# ML estimates for materials that may not exist

- amorphous In86Y14 oxide: ML-r²SCAN (remark: a learned potential made the glass) low-frequency dielectric constant 16.4
- amorphous La56Mo31Ba13 oxide: ML-r²SCAN (remark: a learned potential made the glass) low-frequency dielectric constant 18.8
- non-crystalline Bi-Al-O-N (cation ratio Bi:Al = 96:4, N/(N+O) = 0.77): ML-r²SCAN (remark: a learned potential made the glass) low-frequency dielectric constant 27.8
- non-crystalline InGaSnZnOx (In:Ga:Sn:Zn = 40:29:19:12): ML-r²SCAN (remark: a learned potential made the glass) low-frequency dielectric constant 14.5